Values estimated by a neural network for known or invented materials (not first-principles results)

At the ML-r2SCAN level, intermetallic ScMg2Pd (No. 216) shows a r2SCAN plasma frequency of 4.55 eV. At the ML-r2SCAN+rVV10 level, Tl2Ba5F12 (thallium barium fluoride) (No. 88) shows an effective hole mass of 6.7 mₑ. According to ML-r2SCAN+U, Ni2MnTeO6 (No. 146) (T = 300 K) has an isotopically pure lattice thermal conductivity of 10.3 W/(m·K). According to ML-r2SCAN, the Ir host with Pd solute at T = 800 K has a ΔG_seg (bulk → GB) of -0.33 eV.